1. La4ThSc2Ni4Ag3Sb4 [P4/nmm, tetragonal]: ML-DFT (r2SCAN) bulk elastic modulus 79 GPa
2. YbAl4 [C2/m, monoclinic]: ML-DFT (r2SCAN) estimated Eg 0.00 eV
3. Se0.54As0.34Ge0.12 glass: ML-r2SCAN+rVV10 (remark: a learned potential made the glass) Young's modulus E 16.2 GPa
4. La2PrZnInSn2 [Amm2]: ML-hybrid DFT (HSE06) (remark: 4f levels left out) estimated Eg 0.00 eV
5. Dy2ScAlO6 [P21/c], at 300 K: ML-r2SCAN+U phonon thermal conductivity of the isotopically pure crystal 6.4 W m-1 K-1
6. Ca2ScGaSe5 [Cmc21, orthorhombic]: ML-DFT (r2SCAN) formation energy per atom -1.75 eV per atom
7. Sr on H-terminated diamond(110): ML-DFT (r2SCAN) specific interface energy γi -0.59 J m⁻²
8. NaHf2AsOsO5 [R-3]: ML-hybrid DFT (HSE06) estimated Eg 1.21 eV
9. PbNb2(F2O7)2 [P-1, triclinic]: ML-hybrid DFT (HSE06) estimated Eg 3.67 eV
10. Se0.42As0.36Ge0.13Si0.09 glass: an ML model of a learned potential mass density 4.07 g/cm^3
11. NaEuHfNbSe6 [F-43m]: ML-DFT (r2SCAN) estimated Eg 0.00 eV
12. TiAl3(112)/ZnAs(100): ML-r2SCAN+rVV10 with HSE06 band edges (remark: this method failed a lab check) n-type barrier height 0.76 eV
13. CsGeBiTe3P2 [C2/m, monoclinic], temperature: 300: ML-r2SCAN+rVV10 mean κ_lat at 300 K with no phonon–isotope scattering (r2SCAN phonon BTE) 0.44 W m-1 K-1
14. monolayer GaSe on Pd(100): ML-r2SCAN+rVV10 with HSE06 band edges (remark: this method failed a lab check) n-type barrier height 1.20 eV
15. CrPS [P213, cubic]: ML-r2SCAN+rVV10 rigidity modulus 82 GPa
16. Al0.37Si0.29Y0.28B0.06O1.65 glass: ML-DFT (r2SCAN) (remark: a learned potential made the glass) zero-frequency dielectric constant 9.2